Within ML-r²SCAN, Si and O on each other's sites in Si16O31 (C2) (charge: 0) is found to have a formation energy of a close antisite pair of 8.3 eV.

Si-site P in CaSiTe<sub>5</sub>Ti (C2/c) was studied in ML-r²SCAN with HSE06 band edges (remark: further charges may be stable), where its (0/+) level relative to the valence band maximum equals 0.5 eV.

Ge<sub>4</sub>Sc<sub>3</sub>Sr<sub>3</sub>Te<sub>14</sub> (P1) was studied in ML-r²SCAN+rVV10, where its plasma frequency equals 1.3 eV.

a film of Dy<sub>0.6</sub>Hf<sub>0.4</sub>O<sub>1.46</sub>N<sub>0.16</sub> on 4H-SiC was studied in ML-r²SCAN with hybrid band edges (remark: a learned potential made the glass; this method failed a lab check; 4f levels left out), where its conduction band offset (Dy<sub>0.6</sub>Hf<sub>0.4</sub>O<sub>1.46</sub>N<sub>0.16</sub> relative to 4H-SiC) equals 0.3 eV.

Within ML-r²SCAN+U, Sr10MgCr9O38(O2) (P1) is found to have a B<sub>0</sub> of 56 GPa.

Within ML-HSE06, Br<sub>2</sub>CoH<sub>16</sub>Li<sub>16</sub>O<sub>4</sub> (P31m) is found to have an estimated band-gap energy of 2.9 eV.

CaGe<sub>6</sub>Pa<sub>2</sub>Si<sub>3</sub> (P-62m) was studied in ML-r²SCAN, where its bulk resistivity at room temperature equals 52 uOhm cm.

Within ML-r²SCAN, Ba<sub>2</sub>EuO<sub>10</sub>Zr<sub>3</sub> (Imma) is found to have an isotopically pure average lattice thermal conductivity at room temperature (r2SCAN, BTE) of 2.4 W m-1 K-1.